Properties predicted by machine learning for possibly hypothetical materials (not first-principles results)

Formula, Symmetry, Theory, C13 [GPa]
K2CuCoF6, #123, ML-r2SCAN+U, 52